{"compound": "TiIn2CaO6", "space_group": "R3", "system": "migration of the O vacancy, ion charge: -2, path: the easiest", "method": "ML-HSE06 on a learned potential's paths", "migration barrier [eV]": 0.83}
{"compound": "V2UNa3S6", "space_group": "C2/m", "system": "migration of the U vacancy, ion charge: 2, path: the easiest", "method": "ML-r²SCAN on a learned potential's paths", "migration barrier [eV]": 1.84}
{"compound": "Au3O4", "space_group": "P2_1/c", "system": "diffusion of interstitial Au, ion charge: 2, path: the easiest", "method": "ML-r²SCAN on a learned potential's paths", "migration barrier [eV]": 0.62}
{"compound": "Np2YRb3Te6", "space_group": "C2/m", "system": "migration of the Rb vacancy, ion charge: 2, path: the easiest", "method": "ML-HSE06 on a learned potential's paths", "migration barrier [eV]": 0.74}
{"compound": "Sc4Zr3O12", "space_group": "P-1", "system": "O migration by the vacancy mechanism, charge: -2, path: the easiest", "method": "ML-r²SCAN on a learned potential's paths", "migration barrier [eV]": 0.74}
{"compound": "W2Bi2O9", "space_group": "Pbcn", "system": "diffusion of interstitial Bi, ion charge: 1, path: the easiest", "method": "ML-HSE06 on a learned potential's paths", "migration barrier [eV]": 1.06}
{"compound": "Rh2NiZn10Al10TaY2", "space_group": "I4/mmm", "system": "diffusion of interstitial Zn, path: the easiest", "method": "ML-r²SCAN on a learned potential's paths", "migration barrier [eV]": 0.43}
{"compound": "Ca3LaC2N4F5", "space_group": "Cm", "system": "diffusion of interstitial Ca, ion charge: 2, path: the easiest", "method": "ML-HSE06 on a learned potential's paths", "migration barrier [eV]": 0.86}
{"compound": "ZrMgO3", "space_group": "R3c", "system": "diffusion of interstitial Mg, ion charge: 2, path: the easiest", "method": "ML-HSE06 on a learned potential's paths", "migration barrier [eV]": 2.10}
{"compound": "SnTiP", "space_group": "Fddd", "system": "migration of the Sn vacancy, path: the easiest", "method": "ML-r²SCAN on a learned potential's paths", "migration barrier [eV]": 0.49}
{"compound": "Hg2Ag2GeTeS4", "space_group": "C2/c", "system": "migration of the Ag vacancy, ion charge: 1, path: the easiest", "method": "ML-r²SCAN on a learned potential's paths", "migration barrier [eV]": 0.41}
{"compound": "KPaP2O8", "space_group": "P-3", "system": "migration of the O vacancy, ion charge: -2, path: the easiest", "method": "ML-r²SCAN on a learned potential's paths", "migration barrier [eV]": 0.79}
{"compound": "Cu3Zr6O2", "space_group": "C2/m", "system": "diffusion of interstitial O, path: the easiest", "method": "ML-r²SCAN on a learned potential's paths", "migration barrier [eV]": 1.70}
{"compound": "CaAs2O4", "space_group": "I4_1/a", "system": "migration of the Ca vacancy, ion charge: 2, path: the easiest", "method": "ML-r²SCAN on a learned potential's paths", "migration barrier [eV]": 1.31}
{"compound": "CoV3", "space_group": "Fm-3m", "system": "migration of the vanadium vacancy, path: the easiest", "method": "ML-r²SCAN on a learned potential's paths", "migration barrier [eV]": 0.60}
{"compound": "SnFe2ZnO6", "space_group": "R3", "system": "migration of the O vacancy, ion charge: -2, path: the easiest", "method": "ML-HSE06 on a learned potential's paths", "migration barrier [eV]": 1.07}